Compound, Functional, Remark, Unrelaxed work of adhesion [J m-2]
Ti3Lu on amorphous Al2O3, ML-DFT-r2SCAN, a learned potential made the glass, 4.05
Ti3Nb/amorphous SiO2, ML-DFT-r2SCAN, a learned potential made the glass, 3.35
"crystalline Hf/amorphous HfSiO4, interfacial oxygen 2 nm⁻²", ML-DFT-r2SCAN, a learned potential made the glass, 2.69
Be3Ru/amorphous HfO2, ML-DFT-r2SCAN, a learned potential made the glass, 3.53
"CuTi/amorphous ZrO2, interfacial oxygen 4.5 nm⁻²", ML-DFT-r2SCAN, a learned potential made the glass, 3.98
Ta3Mg on amorphous Al2O3, ML-DFT-r2SCAN, a learned potential made the glass, 2.03
crystalline Nb3Ti/amorphous HfO2, ML-DFT-r2SCAN, a learned potential made the glass, 3.32
largely disordered PbRu on amorphous ZrO2 with 7 O/nm² between them, ML-DFT-r2SCAN, a learned potential made the glass, 2.21